Estimates, from a fitted model

Columns: ML-estimated elastic constant C12 [gigapascals]; ML-estimated Debye temperature Θ_D [kelvin]; ML-estimated modulus of elasticity [GPa]; ML-estimated volume per atom [Å³ per atom]; ML-estimated formation enthalpy [eV/atom]
Mn2.43Fe0.47Ca0.12Al0.198Ga1.782Si3O12: 110 633 202 10.27 -2.65
Fm-3m Sn0.2Au0.8: 115 138 60 18.03 -0.05
SrTlF3: 27.7 215 47.4 19.28 -3.13
Hf3Al: 83 276 156 20.5 -0.26
R-3 Co2CO4: 96 496 131 9.98 -1.45
MnCo: 138 466 230 11.82 -0.15
Ni0.9Rh0.1: 146 440 227 11.27 -0.03
Ti0.5Fe1.5: 123 457 193 12.39 -0.17
Y0.8Zr0.2: 32.4 241 65 30.7 -0.06
ClNO: 5.6 174 12.6 19.46 0.01
Cu0.87Au0.13: 126 306 132 12.50 -0.03
BN0.95P0.05: 143 1361 454 7.99 -1.28
Cd3Al2Ge3S12: 25.7 278 55 22.7 -0.83
LaP3: 43.8 314 87 21.5 -0.95
CdP: 47.8 257 79 21.5 -0.17
K3CaNi3Cl11: 17.5 228 28.3 24.6 -1.72